LiF(H<sub>2</sub>O)<sub>2</sub> in bilayer form by ML-r2SCAN+rVV10 (remark: this method failed a lab check) -> interlayer separation energy 0.573 J/m^2
Sn<sub>2</sub>Tl<sub>2</sub>O<sub>7</sub> in Fd-3m by ML-HSEsol -> predicted VBM–CBM gap 1.30 eV
NiZn/O-terminated diamond (100) Schottky junction by ML-r2SCAN with HSE06 band edges (remark: this method failed a lab check) -> n-type Schottky barrier height 3.37 eV
GaIn<sub>12</sub>Ca<sub>3</sub>(001) in P4/mmm by ML-RPBE -> DFT-RPBE adsorption energy E<sub>ads</sub> of Cl -1.36 eV
monolayer SnS<sub>2</sub> supported on 1T-TaSe<sub>2</sub> by ML-r2SCAN+rVV10 -> unrelaxed work of separation W<sub>sep</sub> 0.24 J/m^2
Si<sub>8</sub>H<sub>6</sub>FNO in P2<sub>1</sub> by ML-r2SCAN+rVV10 -> effective mass of a hole (m*<sub>h</sub>) 1.50 m₀
Sn<sub>3</sub>Ag<sub>2</sub>Cu<sub>4</sub>Sc<sub>6</sub> in Cmmm by ML-DFT-r2SCAN -> predicted VBM–CBM gap 0.00 eV
Ag<sub>0.5</sub>K<sub>0.5</sub>NbO<sub>3</sub>–LaYO<sub>3</sub> heterointerface, coherently strained to (001)-oriented PbTiO<sub>3</sub> by an ML model of a dielectric-dependent hybrid + SOC (remark: this method failed a lab check) -> band offset VBM(K<sub>0.5</sub>Ag<sub>0.5</sub>NbO<sub>3</sub>) − VBM(LaYO<sub>3</sub>) 0.40 eV
NaNb<sub>0.75</sub>Ta<sub>0.25</sub>O<sub>3</sub>–PbTiO<sub>3</sub> heterointerface, coherently strained to (001)-oriented SrTiO<sub>3</sub> by an ML model of a dielectric-dependent hybrid + SOC (remark: this method failed a lab check) -> band offset CBM(PbTiO<sub>3</sub>) − CBM(NaTa<sub>0.25</sub>Nb<sub>0.75</sub>O<sub>3</sub>) 0.08 eV
LiH<sub>2</sub>PO<sub>4</sub> (lithium dihydrogen phosphate) in Pna2<sub>1</sub>, (110) slab by ML-DFT-r2SCAN -> ionisation energy 7.34 eV
Sc<sub>2</sub>O<sub>3</sub> (scandium oxide) in Ia-3, N<sub>O</sub> by ML-DD-RSH-CAM (remark: further charges may be stable) -> E(+/0) - E<sub>VBM</sub> 2.82 eV
melt-quenched amorphous Zr<sub>0.72</sub>Ta<sub>0.23</sub>Te<sub>0.05</sub>O<sub>2.12</sub> by ML-r2SCAN+rVV10 (remark: a learned potential made the glass) -> energy of formation from the elements -3.39 eV per atom
Mg<sub>0.5</sub>Zn<sub>0.5</sub>Se–GaP<sub>0.5625</sub>As<sub>0.4375</sub> heterointerface, coherently strained to (001)-oriented Al<sub>0.125</sub>Ga<sub>0.875</sub>P by ML-HSE06 + SOC (remark: this method failed a lab check) -> band offset CBM(GaAs<sub>0.4375</sub>P<sub>0.5625</sub>) − CBM(Zn<sub>0.5</sub>Mg<sub>0.5</sub>Se) 0.21 eV
MoO<sub>3</sub> (molybdenum trioxide) in Pbcm, (140) slab, from the bulk band edges by ML-DFT-HSE06 -> ionisation energy 9.27 eV
CuCo<sub>4</sub>C<sub>4</sub> in P-3m1 by ML-DFT-r2SCAN -> modulus of rigidity (G) 100 GPa
a-Zr<sub>0.69</sub>Si<sub>0.16</sub>Al<sub>0.15</sub> by ML-DFT-r2SCAN (remark: a learned potential made the glass) -> mass density 5.75 g/cc